Machine-learning estimates, not calculations

At the ML-r2SCAN+rVV10 level, La10Si8O3(10-10) [P6/mmm] on xenon(110) [Fm-3m] (remark: this method failed a lab check: work of separation) shows a work per unit area to separate the interface into two free surfaces of 0.21 J m-2.
At the ML-r2SCAN+rVV10 level, CuAu3(111) [Pm-3m] on cobalt(111) [Fm-3m] shows a work per unit area to separate the interface into two free surfaces of 3.15 J m-2.
According to ML-r2SCAN+rVV10, Sc(0001) on Si-ended Mo3Si(110) (A15 structure) (remark: this method has passed no lab check, and failed one on pairs that react) has a reversible work per unit area to separate the interface into two free surfaces of 3.77 J m-2.
At the ML-r2SCAN+rVV10 level, diyttrium carbide (0001) [R-3m] on bismuth telluride (0001) [R-3m] (remark: this method failed a lab check: work of separation) shows a work per unit area to separate the interface into two free surfaces of 1.96 J m-2.